Surrogate-model predictions

## ZrRu (111) [Pm3̄m] with a Ta₄AlC₃ (0001) [P6₃/mmc] overlayer
surrogate r2SCAN+rVV10 results
interface separation energy: 4.62 J/m²